Estimates only: a machine-learned model predicted what each named method would give, and no value below is a calculation or measurement. Some random noise has been added.

Property: full dissociation energy (cost of separating the cluster into a vacancy and individual dopants, all neutral); system: a monovacancy with three Ga and one B substituted in its first shell in germanium; ML-HSE06 value: 2.21 eV.
According to ML-HSE06, the defect-pair binding energy for an interstitial B atom and substitutional Zr on the Ge site in adjacent positions in the SiGe lattice (remark: all defects neutral) equals 1.6 eV.
Within the ML-HSE06 approximation, the neutral complex binding energy for a single Hf interstitial immediately neighbouring Br occupying one Ge site in SiGe, ordered as zinc blende (the real alloy is random) takes the value about 2.44 eV.
ML-HSE06 puts the capture energy (drop in energy on adding one neutral interstitial to the neutral cluster) for a complex of one vacancy and three C on adjoining lattice sites in silicon after capturing an interstitial Li atom at 3.2 eV.
Entry for substitutional Ti and Cd on a host lattice site in adjacent positions in the Ge lattice: ML-HSE06 binding energy (neutral pair relative to its separate neutral parts, positive if bound) = 0.4 eV.
If ML-HSE06 is used for a complex of S substituting for Ge and the Sr_Si substitutional defect at nearest-neighbour separation in SiGe (F-43m), the resulting defect-pair binding energy (all species neutral, positive for attraction) is 3.2 eV.
